Surrogate-model predictions for known or invented materials.

- NiNaCsO₂ (C2/c, monoclinic): ML-HSE estimated band gap 3.63 eV
- BeO₂H₂ (001) on Sr₂SnS₄ (010): ML-r2SCAN+rVV10 (remark: this method failed a lab check) work of separation 0.71 J/m²
- Zr (P6₃/mmc, hexagonal), Al at infinite dilution: ML-r²SCAN heat of solution from its element -0.83 eV
- amorphous Co57Zr23B14Mo6: ML-r²SCAN (remark: a learned potential made the glass) formation energy -0.09 eV/atom
- CrCo₂Zr₂ (P4/mbm, tetragonal), (201) slab: ML-r²SCAN adsorption energy of N by r2SCAN -2.29 eV
- K2PdO3 (P63/mcm): ML-DD-r2SCANH with spin-orbit coupling estimated band gap 3.90 eV
- Pd (001) bonded to Mo₂C (110): ML-r2SCAN+rVV10 (remark: this method failed a lab check) work of separation 4.31 J/m²
- amorphous tungsten-lanthanum (86 at.% W and 14 at.% La): ML-r²SCAN (remark: a learned potential made the glass) formation energy 0.52 eV/atom